According to ML-r2SCAN+rVV10 with HSE06 band edges, H at an interstitial site in orthorhombic BeGeSi2As2 in Cmc21, #36 (growth conditions giving the lowest defect formation energy) (remark: further charges may be stable) has an energy of formation for net charge -1 with the electron chemical potential at the VBM of 2.5 eV. At the ML-r2SCAN meta-GGA level, orthorhombic BaCuO2 (barium cuprate) in Pnma, #62 shows a mass per unit volume of 5.9 g cm⁻³. According to ML-r2SCAN meta-GGA, tetragonal Tl3SbS4 in P-421c, #114 has a c-axis electron effective mass of 0.6 m_e. At the ML-HSE06 hybrid DFT level, LiBaF3 in R-3 shows a predicted smallest valence-to-conduction band separation at the same k-point of 9.1 eV. At the ML-r2SCAN meta-GGA level, orthorhombic YRhSi in Pnma, #62 shows an electronic density of states at the Fermi level N(E_F) of 0.42 per eV per atom. At the ML-r2SCAN+rVV10 shifted to the HSE06 gap level, triclinic C14H7F4NO in P-1, #2 shows a limiting efficiency of a 0.5-micrometre-thick solar cell based on the direct absorption spectrum of 3 %. According to ML-r2SCAN meta-GGA, orthorhombic YIrNb in Cmcm, #63 has a R(450 nm) of 50 %. At the ML-r2SCAN+rVV10 level, Mg11In2Si3P4N20 in Pna21 shows a predicted smallest valence-to-conduction band separation at the same k-point of 2.9 eV.